Provenance: each value below was estimated by a machine-learned model emulating the named method, and none was calculated or measured. Some random noise has been added.

When the NiAl(110)/Si-ended Ti3SiC2(0001) (312 MAX structure) junction incorporating a sheet density of 1.0e15 P atoms per cm² (remark: this method has passed no lab check, and failed one on pairs that react) is treated with ML-estimated r2SCAN+rVV10, the separation energy per unit area (after relaxation, impurity kept on the side that minimizes the energy) is 1.3 J/m².
Within ML-estimated r2SCAN+rVV10, the relaxed adhesion energy (work per area to split the interface, minimized over which surface keeps the impurity) for W(110) on rock salt-type MgO(110) with S at an areal density of 14.1 nm^-2 trapped beneath the film (remark: this method failed a lab check: a work of adhesion's change between two substrates) comes to about 0.7 J/m².
The relaxed work of separation obtained with ML-estimated r2SCAN for Ag(111) bonded to rock salt-type VN(001) with 1 ML of C in between (remark: not checked against measurements) is 0.4 J/m2.
We report the ML-estimated r2SCAN+rVV10 relaxed work of separation (impurity left on the energetically preferred surface) for a layer of Cr(110) on a substrate of Si2N2O(110) (sinoite structure) with Cl at an areal density of 5.9 nm^-2 sandwiched between them (remark: this method failed its lab check) as about 0.44 J/m².
Result for Cd(0001) on LiTaO3(11-20) (lithium niobate structure) with 1 ML of Mn between them (remark: this method failed a lab check: a work of adhesion's change between two substrates), ML-estimated r2SCAN+rVV10 level, relaxed adhesion energy (work per area to split the interface, minimized over which surface keeps the impurity): 1.5 J/m2.
Note on Cu(111) in contact with MoSi-ended Mo3Si(001) (A15 structure) across an interface containing S at 9.5 atoms per nm² (remark: this method has passed no lab check, and failed one on pairs that react): separation energy per unit area (after relaxation, impurity kept on the side that minimizes the energy) with ML-estimated r2SCAN+rVV10 is 1.6 J/m2.
Applied to the Al(001)/C49-type HfSi2(111) interface with an amount of N equivalent to 2/3 ML (remark: this method has passed no lab check, and failed one on pairs that react), ML-estimated r2SCAN+rVV10 gives the interfacial work of separation (both surfaces relaxed, impurity retained by the one that binds it more strongly) as about 1.52 J/m².
In the ML-estimated r2SCAN+rVV10 description of an overlayer of Au(111) on lithium niobate-type LiTaO3(10-10) with 12.8 C atoms per square nanometre at the buried interface (remark: this method failed a lab check: a work of adhesion's change between two substrates), the work of separation is 0.4 J/m2.
In the ML-estimated r2SCAN description of the TiN(001)-on-M′-fergusonite-type YTaO4(010) interface carrying Mg at a dose of 7.5e14 cm^-2 (remark: not checked against measurements), the relaxed separation work is about 0.5 J/m2.
Entry for TiAl(101)/NiSi2(111) (fluorite structure) with 5.0e14 S atoms per square centimetre between film and substrate (remark: this method has passed no lab check, and failed one on pairs that react): ML-estimated r2SCAN+rVV10 film-substrate work of separation (including relaxation, with the impurity remaining on the surface where it is more stable) = about 0.51 J/m².
For Os(0001)/caesium chloride-type RuSi(110) with F at 0.15 monolayer coverage between film and substrate (remark: this method has passed no lab check, and failed one on pairs that react), the relaxed work of separation at the ML-estimated r2SCAN+rVV10 level of theory is 2.8 J/m².
The ML-estimated r2SCAN result for the relaxed work of separation (impurity left on the energetically preferred surface) of the Ru(0001)/YVO4(100) (zircon structure) interface after the addition of H at 3.4 atoms per nm² (remark: not checked against measurements) is 0.54 J/m².
ML-estimated r2SCAN+rVV10 relaxed film-substrate work of separation for Os(0001) in contact with C-ended WC(0001) (tungsten carbide structure) across an interface containing 8.0 atoms of Cl per square nanometre (remark: this method has passed no lab check, and failed one on pairs that react): about 0.7 J/m2.
ML-estimated r2SCAN | the Cu(001)/Al-ended 211 MAX-type V2AlC(0001) interface with 7.0 atoms/nm² of F (remark: not checked against measurements) | relaxed separation work | about 0.77 J/m²
The work of separation obtained with ML-estimated r2SCAN for Sb(0001) in contact with CoSi2(111) (fluorite structure) across an interface containing 3.6e14 atoms/cm² of S (remark: not checked against measurements) is about 0.0 J/m2.
Here the relaxed adhesion energy (work per area to split the interface, minimized over which surface keeps the impurity) for an overlayer of Pd(001) on delafossite-type PtCoO2(01-12) with Cr at a coverage of 0.67 ML at the buried interface (remark: not checked against measurements) is given by ML-estimated r2SCAN as 2.6 J/m2.
